# Approximate values from a learned model for materials that may not exist (not simulated directly)

Calculations on Mg$_2$SmTaO$_6$ (Fm$\bar{3}$m) with ML-r2SCAN yield a hydrostatic bulk modulus of 165 GPa. With ML-r2SCAN, we obtain for Ca$_2$PtSn (P2$_1$/m) a hydrostatic bulk modulus of 45 GPa. With ML-r2SCAN+U+rVV10, we obtain for NiSnCl$_6$ (nickel hexachlorostannate) (P1) a distance to the next conduction band of its spin of 0.1 eV. Calculations on Y$_9$UB$_2$Pd$_3$C$_{13}$ (P$\bar{3}$m1) with ML-r2SCAN yield a width of hyperbolic range of 0.00 eV. With ML-r2SCAN+rVV10, we obtain for a tetragonal Ni$_3$P(101)/β-TeO$_3$(10$\bar{1}$1) junction a shortest distance across of 1.7 Å. Calculations on K$_2$TiO$_3$ (potassium metatitanate) (Pnma) with ML-r2SCAN yield a mean longitudinal polar phonon of 50 meV. Calculations on YIn$_3$GaOs$_2$ (P4/mnc) with ML-r2SCAN yield an elastic constant (C11) of 192 GPa. With ML-r2SCAN, we obtain for BaPtAgGa$_2$ (I4mm) an interband ε2 (5 eV) of 5.3.